Surrogate-model predictions

formula	space group	system	method	result
zinc-blende AlAs	-	N_As–V_As complex carrying total charge +3	surrogate r2SCAN	long-range migration barrier 2.24 eV
Y3Al5O12	Ia-3d	C migration by the vacancy mechanism, garnet, on O's site, paired with a vacancy of O, charge 0	ML-predicted r2SCAN	long-range migration barrier 1.9 eV
SrTiO3	-	+2 state of W_i, tetragonal	ML-r2SCAN	activation energy for migration 1.86 eV
CdTe	F-43m	migration of interstitial Hf, zinc-blende, charge +2	ML-predicted r2SCAN	migration barrier 1.2 eV
Al2O3	R-3c	N(i) carrying total charge +1, corundum	ML-predicted HSE06	activation energy for migration 2.34 eV
orthorhombic YF3	-	interstitial Pt in charge state 0	ML-predicted r2SCAN	kinetic barrier to long-range diffusion 1.16 eV
ZnS	F-43m	Pd migration by the interstitial mechanism, zinc-blende, charge +2	surrogate r2SCAN	migration barrier 0.77 eV
4H-SiC	-	C-site W with an adjacent C vacancy in charge state -1	surrogate r2SCAN	diffusion barrier 3.86 eV
Sc2O3	Ia-3	migration of interstitial Br, bixbyite, charge +1	surrogate HSE06	hopping barrier for long-range diffusion 1.66 eV
GaAs	F-43m	Zr migration by the interstitial mechanism, zinc-blende, charge +4	surrogate HSE06	activation energy for migration 2.22 eV
GeO2	P42/mnm	S_O–V_O pair, q = +2, rutile	ML-r2SCAN	energy barrier for diffusion (excluding formation) 2.58 eV
rock-salt TiN	-	Au on N moving with a neighbouring V_N	ML-estimated r2SCAN	migration enthalpy 3.61 eV
ZnO	P63mc	interstitial Ar atom carrying total charge 0, wurtzite	surrogate r2SCAN	migration barrier 0.8 eV
zinc-blende ZnTe	-	Mn interstitial with charge 0	ML-r2SCAN	activation energy for migration 0.44 eV
WC-type TaN	-	As_Ta-V_Ta pair	ML-r2SCAN	energy barrier for diffusion (excluding formation) 3.18 eV
YOF	R-3m	As(i), q = +1, rhombohedral	ML-predicted r2SCAN	rate-limiting migration barrier 1.49 eV
ZnSe	F-43m	Fe interstitial carrying total charge +2, zinc-blende	estimated HSE06	diffusion barrier 0.57 eV
LiTaO3	-	interstitial Si atoms in the 0 charge state, rhombohedral	ML-r2SCAN	migration energy 0.96 eV
TiO2	-	Re interstitial in the +5 charge state, anatase	surrogate r2SCAN	migration barrier 2.17 eV
Si3N4	-	diffusing Sb interstitials carrying total charge 0, β-phase	ML-estimated r2SCAN	long-range migration barrier 0.26 eV
C	-	-1 state of the As interstitial, diamond-cubic	ML-r2SCAN	migration enthalpy 4.01 eV
WS2	P63/mmc	Zr migration by the interstitial mechanism, bulk 2H, charge +2	surrogate r2SCAN	hopping barrier for long-range diffusion 1.47 eV
rock-salt MgO	-	Co(i), q = +2	surrogate HSE06	migration barrier 0.58 eV
tetragonal ZrO2	-	Y interstitial [+1]	ML-predicted HSE06	migration enthalpy 1.74 eV